{"formula": "amorphous Si68Ta21Sc11 oxynitride with 9% N", "xc": "an ML model of a learned potential", "density [g/cm³]": 3.53}
{"formula": "a-Ga28Si20S52", "xc": "an ML model of a learned potential", "density [g/cm³]": 2.77}
{"formula": "amorphous 34.5La2O3–62.1SiO2–3.4Y2O3 (mol%)", "xc": "an ML model of a learned potential", "density [g/cm³]": 4.72}
{"formula": "a-As20Se58S22", "xc": "an ML model of a learned potential", "density [g/cm³]": 3.72}
{"formula": "amorphous Ti59Si41 oxide", "xc": "an ML model of a learned potential", "density [g/cm³]": 3.18}
{"formula": "a-Ge29S58Si13", "xc": "an ML model of a learned potential", "density [g/cm³]": 2.64}
{"formula": "a-Si0.81La0.19O0.993N0.608", "xc": "an ML model of a learned potential", "density [g/cm³]": 3.51}
{"formula": "a-Sc0.38La0.34Si0.28O1.497N0.096", "xc": "an ML model of a learned potential", "density [g/cm³]": 4.54}
{"formula": "a-Si0.92Ba0.08O1.104N0.544", "xc": "an ML model of a learned potential", "density [g/cm³]": 2.82}
{"formula": "a-Si0.9Ta0.1O1.295N0.504", "xc": "an ML model of a learned potential", "density [g/cm³]": 3.10}
{"formula": "amorphous 57.1MgO–17.4Y2O3–18.6SiO2–6.8Ta2O5 (mol%)", "xc": "an ML model of a learned potential", "density [g/cm³]": 4.50}
{"formula": "amorphous Si71Al24Y5 oxide", "xc": "an ML model of a learned potential", "density [g/cm³]": 2.42}
{"formula": "a-Sb25As11S64", "xc": "an ML model of a learned potential", "density [g/cm³]": 3.62}
{"formula": "a-Ge49Si19S32", "xc": "an ML model of a learned potential", "density [g/cm³]": 3.47}
{"formula": "a-Ge21Al6Se54Te19", "xc": "an ML model of a learned potential", "density [g/cm³]": 4.32}
{"formula": "a-Ge6Ga6Te88", "xc": "an ML model of a learned potential", "density [g/cm³]": 5.61}
{"formula": "a-As33Ge19Si23Te21Se4", "xc": "an ML model of a learned potential", "density [g/cm³]": 4.52}
{"formula": "a-Sb29Se54S17", "xc": "an ML model of a learned potential", "density [g/cm³]": 4.76}
{"formula": "amorphous Si45Al29Sc26 oxide", "xc": "an ML model of a learned potential", "density [g/cm³]": 2.74}
{"formula": "amorphous 83.6SiO2–5.8Al2O3–10.6SrO (mol%)", "xc": "an ML model of a learned potential", "density [g/cm³]": 2.47}
{"formula": "a-Si0.69Y0.24Al0.07O1.632N0.142", "xc": "an ML model of a learned potential", "density [g/cm³]": 3.06}
{"formula": "a-Ge25Sb10Se65", "xc": "an ML model of a learned potential", "density [g/cm³]": 4.27}
{"formula": "a-Si38Ge12S50", "xc": "an ML model of a learned potential", "density [g/cm³]": 2.18}
{"formula": "amorphous Ga75Mg13La12 oxynitride with 33% N", "xc": "an ML model of a learned potential", "density [g/cm³]": 4.58}
{"formula": "non-crystalline Si₂₄.₈Al₈.₄Ti₅O₄₁.₅N₂₀.₄", "xc": "an ML model of a learned potential", "density [g/cm³]": 2.77}
{"formula": "amorphous 80SiO2–8.1Y2O3–11.9TiO2 (mol%)", "xc": "an ML model of a learned potential", "density [g/cm³]": 2.68}
{"formula": "a-Al0.57Mg0.43O1.191N0.063", "xc": "an ML model of a learned potential", "density [g/cm³]": 2.87}
{"formula": "a-As35Ge20S45", "xc": "an ML model of a learned potential", "density [g/cm³]": 3.34}
{"formula": "amorphous 69.3SiO2–25.5Y2O3–5.2Ta2O5 (mol%)", "xc": "an ML model of a learned potential", "density [g/cm³]": 3.94}
{"formula": "a-Ge39S34Ga27", "xc": "an ML model of a learned potential", "density [g/cm³]": 4.08}
{"formula": "amorphous 38.6Al2O3–57.1SiO2–4.3La2O3 (mol%)", "xc": "an ML model of a learned potential", "density [g/cm³]": 2.83}
{"formula": "amorphous Y33Si30Ta26Al11 oxide", "xc": "an ML model of a learned potential", "density [g/cm³]": 4.92}